<!-- YbSnAs (#216) ML-estimated lattice thermal conductivity: 54 W/(m K) -->

<!-- Mn$_{3}$In (#225) ML-estimated bulk modulus: 54 GPa -->